# Estimates from a network trained on simulations for materials that may not exist (not first-principles results)

Formula, Space group, Case, Method, Remark, Result
"InGaAs (In fraction 0.9375)/Hg0.125Zn0.6875Cd0.1875S heterostructure, pseudomorphic on InP(001)", -, -, ML-HSE06+SOC, this method failed a lab check, VBO (In0.9375Ga0.0625As − Hg0.125Zn0.6875Cd0.1875S) 1.1 eV
antimony(01-12)/single-layer tin monoxide junction, -, -, ML-r²SCAN+rVV10, -, work per unit area to rigidly separate the interface 0.3 J/m2
"P63/mmc Pr(0001) on Pnma CaSnO3(001), fit 3", -, -, ML-r²SCAN+rVV10 with HSE06 band edges, this method failed a lab check; 4f levels left out, electron barrier height -0.1 eV
(010) orthorhombic CdGaBiO4 surface, "Pnma, no. 62", -, ML-r2SCAN, -, valence band maximum below the vacuum level 5.7 eV
cubic ordered CsTe0.5Se1.5, "P2_13, no. 198", "selenium vacancy defect (Vac_Se), optimal growth conditions for forming the defect", ML-r²SCAN with HSE06 band edges, further charges may be stable, midgap formation energy 0.8 eV
"InAlSb (In fraction 0.1875)/InPSb (Sb fraction 0.5625) heterostructure, pseudomorphic on InAs(001)", -, -, ML-HSE06+SOC, this method failed a lab check, CBO (InP0.4375Sb0.5625 − In0.1875Al0.8125Sb) -0.8 eV
V2Ni9Ge, P4/mmm, "neutral Ge vacancy, Ge-rich", ML-r2SCAN, -, formation energy 1.8 eV
gallium nitride–a-HfZrO4 interface, -, -, ML-r²SCAN with hybrid band edges, a learned potential made the glass; this method failed a lab check, CBO (HfZrO4 minus GaN) 1.5 eV
rhombohedral Li4V3Te2AsO18, "R3c, no. 161", -, ML-r2SCAN, -, incompressibility 73 GPa
a-Al2O3 with a HfW metal gate, -, -, ML-r2SCAN, a learned potential made the glass; this method failed a lab check, EWF 3.7 eV
orthorhombic PbDyCuSe3, "Pnma, no. 62", -, ML-r2SCAN, -, CBM effective mass 0.7 m0
trigonal KMgInCl6, "P-31c, no. 163", -, ML-r²SCAN+rVV10, -, CBM effective mass 1.1 m0
NiB4O7, P6522, "neutral O vacancy, O-rich", ML-r²SCAN+U, -, formation energy 6.5 eV
Y2RhIr3, R-3m, (10-11) surface, ML-r2SCAN, -, electron work function 3.1 eV
PtSn on indium arsenide (001), -, -, ML-r2SCAN, -, interfacial energy per unit area (γ_int) 0.8 J/m2
(20-1) monoclinic Ag2HgGeS4 surface, "C2, no. 5", from the bulk band edges, ML-r2SCAN, -, valence band maximum below the vacuum level 5.7 eV
monolayer arsenene on HfSiS, -, -, ML-r²SCAN+rVV10 with HSE06 band edges, this method failed a lab check, electron barrier height 1.2 eV
a-Y-Al-Si-Ti-O (cation ratio Y:Al:Si:Ti = 55:20:17:8), -, -, ML-r2SCAN, a learned potential made the glass, estimated band gap including tail states 3.7 eV
CaAcGa3O7, Cmm2, -, ML-r2SCAN, -, CBM effective mass 0.4 m0
(211) tetragonal Zr3La2 surface, "P4/mbm, no. 127", -, ML-r2SCAN, -, surface energy per unit area 1.1 J/m2
amorphous Co56Fe44, -, -, ML-r2SCAN, a learned potential made the glass, per-atom formation energy 0.1 eV/atom
(110) cubic Pb3MgSeS3 surface, "I-43m, no. 217", -, ML-r²SCAN+rVV10, -, valence band maximum below the vacuum level 5.0 eV
monoclinic NaSr3GaSbAsTe2, "P2_1/c, no. 14", -, "ML-r²SCAN+rVV10, quasi-harmonic to first order", -, mean linear thermal expansion coefficient at 300 K from r2SCAN 15 ppm/°C
orthorhombic Ag2LiTaTe4, "Pmn2_1, no. 31", -, ML-r2SCAN, -, CBM effective mass 1.4 m0